Crystal; Symmetry; Method; Result
cubic HfSi26C27; F-43m; ML-r²SCAN; hole effective mass 0.85 mₑ
trigonal TlAgThCl6; P-31c; ML-r²SCAN+rVV10; hole effective mass 2.99 mₑ
tetragonal Tl2MnSnSe4; I-42m; ML-HSE06 with spin-orbit coupling where it matters, averaged at 300 K, over all directions; HSE06 mean hole effective mass mh* 0.59 mₑ
tetragonal Sn22TePb3S24; P-4; ML-r²SCAN+rVV10; hole effective mass 0.68 mₑ
triclinic AgSbP2Se6; P-1; ML-r²SCAN+rVV10; hole effective mass 1.09 mₑ
monoclinic CaAs3O7N; Cm; ML-r²SCAN; hole effective mass 2.52 mₑ
orthorhombic Y3TiO7; C222_1; ML-HSE06; hole effective mass 2.03 mₑ
NaCu3S2; C2/m; ML-r²SCAN; hole effective mass 0.81 mₑ
monoclinic KCeVO5; C2/c; ML-r²SCAN; hole effective mass 2.84 mₑ
rhombohedral AgGaO2 (silver gallate); R3m; ML-r²SCAN; hole effective mass 1.71 mₑ
trigonal Ca3PtTa2O9; P-3m1; ML-r²SCAN+U; hole effective mass 1.86 mₑ
Ba2Hf2Si3O12; P213; ML-r²SCAN; hole effective mass 14.9 mₑ